Estimates, from a fitted model

For each compound: ML-estimated average volume per atom [Å³]; ML-estimated thermal conductivity κ [W/(m K)]; ML-estimated Debye temperature [K]; ML-estimated Youngs modulus [GPa]
GaPt5, 14.92, 23.5, 240, 189
orthorhombic Lu2MgO4 [Pnma, orthorhombic], 12.80, 3.99, 420, 190
Pr11In9Pd4, 26.6, 6.2, 210, 75
FeNO, 10.75, 11.3, 500, 149
monoclinic In2Ir [P2_1/c, monoclinic], 20.0, 21.7, 250, 135
RbH4CSNO2, 13.83, 0.89, 220, 16.3
Nd2MgRhO6, 11.97, 3.44, 430, 175
NaZnC3S3, 19.10, 1.76, 240, 26.6
Sr8.1Nd0.9Mg38, 28.4, 24.1, 310, 45.4
CdFe2AgF7, 13.30, 1.63, 320, 69
Ba0.25La0.75, 43.4, 9.2, 130, 29.2
K2PbAs4O12, 15.56, 1.60, 310, 62
YMg2SbO6, 11.57, 4.78, 580, 219
Rb3Cu2Cl5, 28.3, 0.50, 170, 21.7
K3LiS2O8, 14.43, 1.36, 360, 42.5
DyOs2, 17.78, 10.4, 270, 209
rhombohedral Ba3SmCoO6 [R-3c, rhombohedral], 16.35, 1.17, 310, 121
K2Lu2Sc2Se7, 26.6, 1.43, 220, 60
CuV5S8, 16.70, 2.62, 380, 107
TiCsVF7, 15.49, 1.26, 290, 55
Ir0.08Mn0.92Si, 12.09, 4.76, 600, 263
Ca3NCl3, 22.6, 2.91, 360, 72
C5H4AlO3N2F3, 11.29, 2.21, 320, 24.9
B17P5Pb5O43, 11.12, 2.36, 450, 109